# Learned estimates of DFT results for known or invented materials

Formula	Space group	Case	Method	Remark	Result
Cd₂W₂Cl₃O₂F₈	C2/c	-	ML-r2SCAN+U	-	hole effective mass m_p* 17 mₑ
Rb₂Se₂	P-62m	I at the Se position	ML-r2SCAN+rVV10 with HSE06 band edges	further charges may be stable	ε(0/-) − E_v 0.9 eV
Ag₄Ga₃AlSe₈	C2	-	ML-DFT-r2SCAN	-	modulus of rigidity (G) 17 GPa
Na₂BaP₄O₁₂	P4/nbm	-	ML-DFT-HSE06	-	ε_∞ 2.4
melt-quenched amorphous Co-W-Ta (20 at.% W and 9 at.% Ta, balance Co)	-	-	ML-DFT-r2SCAN	a learned potential made the glass	ρ 12.7 g/cm^3
amorphous SiO2/HfO2 with an oxide layer of 75% Ga and 25% Y	-	-	ML-DFT-r2SCAN	a learned potential made the glass; this method failed a lab check; the HfO2 is largely crystalline	ΔVt -0.03 V
Sc₈Mo₁₀W₃C₂₀	P2/m	-	ML-DFT-r2SCAN	-	plasma energy 2.3 eV
Hf₆Ta₈V₄₂Ga₇Sb	P1	-	ML-DFT-r2SCAN	-	predicted E_g 0.0 eV